## monoclinic RuPtLa<sub>3</sub> (P2<sub>1</sub>/m, monoclinic)
ML-DFT-r2SCAN results
plasma frequency: 2.4 eV